Machine-learning estimates, not calculations

crystal, functional, remark, result
Sr3P2O8(0001)/AgI(111)B stack, estimated r2SCAN+rVV10, -, separation work 0.29 J/m2
CaSe(100)/Mg3P2(100) stack, estimated r2SCAN+rVV10, -, separation work 0.6 J/m2
HoTl(110)/LaSn3(110) stack, estimated r2SCAN+rVV10, -, separation work 1.8 J/m2
Zr3Te(110)/TlSbTe2(01-12) stack, estimated r2SCAN+rVV10, this method failed a lab check: work of separation, separation work 2.8 J/m2
P63/mmc Ti(0001) on Fm-3m NiO(100), estimated r2SCAN+rVV10, this method failed a lab check: work of separation, separation work 2.35 J/m2
TiRe(111)/MgPd(110) stack, estimated r2SCAN+rVV10, -, separation work 3.09 J/m2
GdScO3(110)/AlInN2(010) [wurtzite (10-10)] stack, estimated r2SCAN+rVV10, -, separation work 1.49 J/m2
Rb2S3(010)/MgO(100) stack, estimated r2SCAN+rVV10, -, separation work 0.4 J/m2
Re(0001)/Si2N2O(010) interface, estimated r2SCAN+rVV10, this method failed its lab check, ideal work of separation (W_sep) 2.57 J/m2
CuS(0001)/Sn(100) stack, estimated r2SCAN+rVV10, -, separation work 1.07 J/m2
P6/mmm YB2(10-11) on Pm-3m SrHg(111), estimated r2SCAN+rVV10, -, separation work 1.69 J/m2
Pd7Se2(001)/MgAu(110) stack, estimated r2SCAN+rVV10, -, separation work 2.29 J/m2
Na(110) on InTaO4(−111) (wolframite structure), estimated r2SCAN+rVV10, this method failed a lab check: a work of adhesion's change between two substrates, ideal work of separation (W_sep) 1.49 J/m2
TiN(001)/TiB(101) interface, estimated r2SCAN+rVV10, "this method has passed no lab check, and failed one on pairs that react", ideal work of separation (W_sep) 2.57 J/m2
Cu(111)/CeO2(110) interface, estimated r2SCAN+rVV10, this method failed a lab check: a work of adhesion's change between two substrates, ideal work of separation (W_sep) 1.24 J/m2
TbAs(100)/Ge(110) stack, estimated r2SCAN+rVV10, this method failed a lab check: work of separation, separation work 1.08 J/m2
TiTc(100)/TlI(001) stack, estimated r2SCAN+rVV10, this method failed a lab check: work of separation, separation work 1.32 J/m2
TbMg(110)/Hf3Te2(001) stack, estimated r2SCAN+rVV10, -, separation work 1.15 J/m2
Zr(10-10)/SrMg2Bi2(0001) stack, estimated r2SCAN+rVV10, this method failed a lab check: work of separation, separation work 1.84 J/m2
LaSn3(100)/Ti5Se4(110) stack, estimated r2SCAN+rVV10, -, separation work 1.05 J/m2
FeNi(001)/CuBSe2(110) stack, estimated r2SCAN+rVV10, this method failed a lab check: work of separation, separation work 2.19 J/m2
Pd3Te2(010)/MgAu(110) stack, estimated r2SCAN+rVV10, -, separation work 1.87 J/m2
P-31c Ti3O(0001) on P63/mmc Ti2AlC(0001), estimated r2SCAN+rVV10, -, separation work 4.45 J/m2
HfN(100)/PtS(001) stack, estimated r2SCAN+rVV10, this method failed a lab check: work of separation, separation work 2.14 J/m2
Cmcm NbB(111) on Pm-3m VTc(110), estimated r2SCAN+rVV10, -, separation work 5.09 J/m2
RbLaO2(10-14)/tetragonal ZrO2(100) stack, estimated r2SCAN+rVV10, -, separation work 1.56 J/m2
Tc(0001)/LaPb3(111) stack, estimated r2SCAN+rVV10, -, separation work 2.51 J/m2
PtS(101)/rhombohedral InSe(0001) stack, estimated r2SCAN+rVV10, -, separation work 0.27 J/m2
Cu(001) on OsB2(110) (ruthenium diboride structure), estimated r2SCAN+rVV10, "this method has passed no lab check, and failed one on pairs that react", ideal work of separation (W_sep) 3.45 J/m2
LaRh2(110)/Ba2TiO4(10-1) stack, estimated r2SCAN+rVV10, this method failed a lab check: work of separation, separation work 1.37 J/m2
LaZn(100)/ZnO(10-10) stack, estimated r2SCAN+rVV10, this method failed a lab check: work of separation, separation work 2.05 J/m2
tetragonal HfO2(100)/tetragonal ZrO2(001) stack, estimated r2SCAN+rVV10, -, separation work 2.3 J/m2